Surrogate-model predictions

| Compound | Functional | Remark | Work of separation W_sep [J/m^2] |
|---|---|---|---|
| F-43m ScPdSb(110) on P21/c As2Se3(010) | estimated r2SCAN+rVV10 | - | 0.99 |
| PtSn(101̄0) [P6₃/mmc] on a lanthanum monosulfide (100) [Fm3̄m] substrate | estimated r2SCAN+rVV10 | - | 1.57 |
| HgIn(011̄2) [R3̄m] on a FeAl₆(001) [Cmcm] substrate | estimated r2SCAN+rVV10 | - | 1.63 |
| hafnium(0001)/ruthenium dioxide (101) stack | estimated r2SCAN+rVV10 | this method has passed no lab check, and failed one on pairs that react | 5.88 |
| P42/mnm TaO2(100) on Pnnm PtGe2(110) | estimated r2SCAN+rVV10 | - | 0.45 |
| R-3m Pt3Te4(0001) on C2/m CuAl(001) | estimated r2SCAN+rVV10 | - | 1.19 |
| mercury polonide (100) [Fm3̄m] on a tellurium(101̄0) [P3₁21] substrate | estimated r2SCAN+rVV10 | this method failed a lab check: work of separation | 0.35 |
| I4/mmm WSi2(101) on P6322 Ni3N(11-21) | estimated r2SCAN+rVV10 | - | 3.84 |
| lanthanum monoselenide (100) [Fm3̄m] on a calcium oxide (100) [Fm3̄m] substrate | estimated r2SCAN+rVV10 | this method failed a lab check: work of separation | 0.55 |
| P4/mmm PdHg(101) on P6/mmm YSi2(11-20) | estimated r2SCAN+rVV10 | - | 1.97 |
| calcium orthogermanate (010) [Pnma] on a CuBSe₂(101) [I4̄2d] substrate | estimated r2SCAN+rVV10 | - | 1.2 |
| NbGa₃(101) [I4/mmm] on a magnesium(0001) [P6₃/mmc] substrate | estimated r2SCAN+rVV10 | - | 1.92 |
| BiTi₈O₇(010) [Cmmm] on a lanthanum hexaboride (111) [Pm3̄m] substrate | estimated r2SCAN+rVV10 | - | 1.13 |
| TiGa₃(112) [I4/mmm] on a strontium metaantimonate (101̄2) [P3̄1m] substrate | estimated r2SCAN+rVV10 | this method failed a lab check: work of separation | 1.86 |
| Pm-3m VTc(111) on I4/mcm Ta2Ni(110) | estimated r2SCAN+rVV10 | - | 5.26 |
| Hf₅Te₄(110) [I4/m] on a strontium nitride bromide (101̄1) [R3̄m] substrate | estimated r2SCAN+rVV10 | this method failed a lab check: work of separation | 0.61 |
| tantalum nitride (112̄0) [P6̄m2] on an YbPd(110) [Pm3̄m] substrate | estimated r2SCAN+rVV10 | - | 2.8 |
| AuZn(100) [Pm3̄m] on a tin(101) [I4₁/amd] substrate | estimated r2SCAN+rVV10 | - | 1.65 |
| Pd₂₀Te₇(112̄0) [R3̄] on a tantalum nitride (101̄0) [P6̄2m] substrate | estimated r2SCAN+rVV10 | - | 3.2 |
| germanium telluride (112̄0) [R3m] on a sodium phosphide (101̄0) [P6₃/mmc] substrate | estimated r2SCAN+rVV10 | - | 0.66 |
| protactinium nitride (100) [Fm3̄m] on a lanthanum vanadate (010) [P2₁/c] substrate | estimated r2SCAN+rVV10 | this method failed a lab check: work of separation | 2.27 |
| Pm-3m BaZrO3(110) on Pm-3m BaSnO3(100) | estimated r2SCAN+rVV10 | - | 1.65 |
| Cu₃Au(111)/dinickel silicide (100) stack | estimated r2SCAN+rVV10 | this method has passed no lab check, and failed one on pairs that react | 3 |
| P63/mmc Ti3Al(0001) on I41/amd BaCu2O2(100) | estimated r2SCAN+rVV10 | this method failed a lab check: work of separation | 2.64 |